Estimated by a model fitted to DFT

We ran surrogate HSE06 hybrid DFT on interstitial sulfur (Sᵢ) diffusion in orthorhombic YF₃ (+2 charge state) and found that its migration barrier is 1.37 eV. We ran ML-predicted HSE06 hybrid DFT on vacancy-assisted diffusion of substitutional germanium on zinc sites in zinc blende ZnS (neutral) and found that its migration barrier is 1.93 eV. When Cu migration by the interstitial mechanism in WS2 (P63/mmc) (bulk 2H, charge 0) is calculated with ML-HSE06 hybrid DFT, the migration barrier is 0.61 eV. When N migration by the interstitial mechanism in ZnO (P63mc) (wurtzite, charge -3) is calculated with ML-predicted HSE06 hybrid DFT, the migration barrier is 1.7 eV. When vacancy-assisted diffusion of substitutional nickel on boron sites in zinc blende BAs (+1 charge state) is calculated with ML-r2SCAN meta-GGA, the migration barrier is 3.46 eV. When Pd migration by the interstitial mechanism in Ge (Fd-3m) (diamond-cubic, charge +1) is calculated with estimated HSE06 hybrid DFT, the migration barrier is 0.12 eV. When Ge migration by the interstitial mechanism in ZrO2 (P21/c) (monoclinic, charge +2) is calculated with surrogate r2SCAN meta-GGA, the migration barrier is 2.94 eV. When interstitial chromium (Crᵢ) diffusion in ordered zinc blende InGaAs₂ (neutral) is calculated with ML-predicted HSE06 hybrid DFT, the migration barrier is 0.48 eV. We ran estimated r2SCAN meta-GGA on Be migration by the vacancy mechanism in TiC (Fm-3m) (rock-salt, on C's site, paired with a vacancy of C) and found that its migration barrier is 4.46 eV. We ran estimated r2SCAN meta-GGA on interstitial iron (Feᵢ) diffusion in ordered zinc blende SiGe (+3 charge state) and found that its migration barrier is 0.88 eV. We ran ML-predicted r2SCAN meta-GGA on vacancy-assisted diffusion of substitutional lanthanum on beryllium sites in wurtzite BeO (-1 charge state) and found that its migration barrier is 2.65 eV. We ran surrogate r2SCAN meta-GGA on Cl migration by the vacancy mechanism in CaF2 (Fm-3m) (fluorite-type, on F's site, paired with a vacancy of F, charge -1) and found that its migration barrier is 3.12 eV. When interstitial carbon (Cᵢ) diffusion in garnet Y₃Al₅O₁₂ (neutral) is calculated with surrogate HSE06 hybrid DFT, the migration barrier is 1.42 eV. When interstitial cobalt (Coᵢ) diffusion in rock salt MgO (+2 charge state) is calculated with estimated r2SCAN meta-GGA, the migration barrier is 0.56 eV. When vacancy-assisted diffusion of substitutional palladium on nitrogen sites in WC-type TaN is calculated with estimated r2SCAN meta-GGA, the migration barrier is 4.76 eV. We ran ML-HSE06 hybrid DFT on interstitial palladium (Pdᵢ) diffusion in zinc blende GaP (neutral) and found that its migration barrier is 0.43 eV.